Crystal & Symmetry & System & Functional & Remark & Result \\
\hline
CuBSe2 & I-42d & interstitial H & an ML model of the study of a defect (r2SCAN, against HSE06's band edges) & further charges may be stable & defect's formation energy in mid-gap, under the growth that favours it 1.27 eV \\
Y$_3$In$_2$GaS$_9$ & C2 & In-on-Y antisite defect, optimal growth conditions for forming the defect & ML-r2SCAN+rVV10 with HSE06 band edges & further charges may be stable & formation energy with Fermi level in mid gap 0.39 eV \\
xenotime HoPO$_4$ & - & P monovacancy, optimal growth conditions for forming the defect & ML-r2SCAN with HSE06 band edges & further charges may be stable & formation energy with Fermi level in mid gap 4.51 eV \\
K$_2$CdAu$_4$S$_4$ & Ibam & Au monovacancy, optimal growth conditions for forming the defect & ML-r2SCAN+rVV10 with HSE06 band edges & further charges may be stable & formation energy with Fermi level in mid gap 0.31 eV \\
AgCu$_2$TaTe$_2$S$_2$ & I-4m2 & H in an interstitial position & an ML model of the study of a defect (r2SCAN, against HSE06's band edges) & further charges may be stable & defect's formation energy in mid-gap, under the growth that favours it 1.99 eV \\
BaCdGaF$_7$ & P2$_1$/c & Ga-on-Cd antisite defect, optimal growth conditions for forming the defect & ML-r2SCAN with HSE06 band edges & further charges may be stable & formation energy with Fermi level in mid gap -0.87 eV \\
C$_7$H$_8$S & P2$_1$/c & Mg in an interstitial position & an ML model of the study of a defect (r2SCAN+rVV10, against HSE06's band edges) & further charges may be stable & defect's formation energy in mid-gap, under the growth that favours it 3.73 eV \\
Ba$_2$MgGe$_2$O$_7$ & P-42$_1$m & C-for-O substitution, optimal growth conditions for forming the defect & ML-r2SCAN with HSE06 band edges & further charges may be stable & formation energy with Fermi level in mid gap 4.42 eV \\
CaTiWO$_6$ & P312 & Ti-on-W antisite defect, optimal growth conditions for forming the defect & ML-r2SCAN with HSE06 band edges & further charges may be stable & formation energy with Fermi level in mid gap 1.42 eV \\
BiTaO$_4$ & Pnna & W-for-Ta substitution, optimal growth conditions for forming the defect & ML-r2SCAN with HSE06 band edges & further charges may be stable & formation energy with Fermi level in mid gap -0.37 eV \\
Zn$_2$Ge$_3$O$_8$ & P-3 & native Zn interstitial, optimal growth conditions for forming the defect & ML-r2SCAN with HSE06 band edges & further charges may be stable & formation energy with Fermi level in mid gap 0.11 eV \\
LiGaW2O8 & P2/c & Cl on O's site, in the growth that favours it most & ML-r2SCAN with HSE06 band edges & further charges may be stable & formation energy with Fermi level in mid gap 0.86 eV \\
Y$_2$TiO$_5$ & Pnma & Cl-for-O substitution, optimal growth conditions for forming the defect & ML-r2SCAN with HSE06 band edges & further charges may be stable & formation energy with Fermi level in mid gap 0.13 eV \\
LiGeSe$_2$ & P-1 & Zn-for-Li substitution, optimal growth conditions for forming the defect & ML-r2SCAN+rVV10 with HSE06 band edges & further charges may be stable & formation energy with Fermi level in mid gap 0.48 eV \\
Pb2SbI & R-3m & interstitial H & an ML model of the study of a defect (r2SCAN+rVV10, against HSE06's band edges) & further charges may be stable & defect's formation energy in mid-gap, under the growth that favours it 1.46 eV \\
Bi4Se3S3 & Pmc21 & N on S's site, in the growth that favours it most & ML-r2SCAN+rVV10 with HSE06 band edges & further charges may be stable & formation energy with Fermi level in mid gap 2.83 eV \\
Ca$_2$AgGaTe$_4$ & I-42m & Ca monovacancy, optimal growth conditions for forming the defect & ML-r2SCAN+rVV10 with HSE06 band edges & further charges may be stable & formation energy with Fermi level in mid gap 0.59 eV \\
K$_2$PbO$_2$ & P-1 & N-for-O substitution & an ML model of the study of a defect (r2SCAN, against HSE06's band edges, with one trapped carrier's self-interaction removed) & further charges may be stable & defect's formation energy in mid-gap, under the growth that favours it 2.85 eV \\
PbS & Fm-3m & Bi-for-Pb substitution, optimal growth conditions for forming the defect & ML-r2SCAN+rVV10 with HSE06 band edges & further charges may be stable & formation energy with Fermi level in mid gap -0.04 eV \\
Ba$_3$RaHg$_4$Te$_8$ & Cm & H in an interstitial position, optimal growth conditions for forming the defect & ML-r2SCAN+rVV10 with HSE06 band edges & further charges may be stable & formation energy with Fermi level in mid gap 1.41 eV \\
KSnPS4 & P21 & Al on Sn's site, in the growth that favours it most & ML-r2SCAN+rVV10 with HSE06 band edges & further charges may be stable & formation energy with Fermi level in mid gap 1.39 eV \\
In$_7$AlAs$_8$ & F-43m & H in an interstitial position & an ML model of the study of a defect (r2SCAN+rVV10, against HSE06's band edges) & further charges may be stable & defect's formation energy in mid-gap, under the growth that favours it 1.59 eV \\
Mg$_2$Be(CN$_2$)$_3$ & Pc & N-on-Mg antisite defect, optimal growth conditions for forming the defect & ML-r2SCAN with HSE06 band edges & further charges may be stable & formation energy with Fermi level in mid gap 5.08 eV \\
CaPbO$_3$ & R-3 & Ca-on-Pb antisite defect, optimal growth conditions for forming the defect & ML-r2SCAN with HSE06 band edges & further charges may be stable & formation energy with Fermi level in mid gap 3.16 eV \\
PdTiO4 & P3121 & V on Pd's site, in the growth that favours it most & ML-r2SCAN with HSE06 band edges & further charges may be stable & formation energy with Fermi level in mid gap 0.48 eV \\
Ba4Hf3O10 & I4/mmm & Ag on Hf's site, in the growth that favours it most & ML-r2SCAN with HSE06 band edges & further charges may be stable & formation energy with Fermi level in mid gap 0.80 eV \\
CaCdO2 & Pnma & O vacancy, in the growth that favours it most & ML-r2SCAN with HSE06 band edges & further charges may be stable & formation energy with Fermi level in mid gap 0.24 eV \\
Ca$_2$ZnBiP & P2$_1$/m & La-for-Ca substitution, optimal growth conditions for forming the defect & ML-r2SCAN+rVV10 with HSE06 band edges & further charges may be stable & formation energy with Fermi level in mid gap 0.70 eV \\
KCuBeTiSe3S & Ama2 & Sb on S's site & an ML model of the study of a defect (r2SCAN+rVV10, against HSE06's band edges, with one trapped carrier's self-interaction removed) & further charges may be stable & defect's formation energy in mid-gap, under the growth that favours it 1.76 eV \\
LaGaO$_3$ & Pnma & Zn-for-Ga substitution & an ML model of the study of a defect (r2SCAN, against HSE06's band edges, with one trapped carrier's self-interaction removed) & further charges may be stable & defect's formation energy in mid-gap, under the growth that favours it -0.23 eV \\
Si$_3$N$_4$ & P31c & B-for-Si substitution, optimal growth conditions for forming the defect & ML-r2SCAN with HSE06 band edges & further charges may be stable & formation energy with Fermi level in mid gap 1.10 eV \\
K$_{2}$La$_{2}$S$_{6}$U & C2/m, monoclinic & magnesium-on-lanthanum substitution, in the growth that favours it most & ML-r2SCAN with HSE06 band edges & further charges may be stable & formation energy with Fermi level in mid gap 0.79 eV \\